Machine-learning estimates for possibly hypothetical materials (not first-principles results).

CuIrSiSe4 [Imma], (001) surface, from the bulk band edges; ML-r2SCAN; ionization potential: 5.27 eV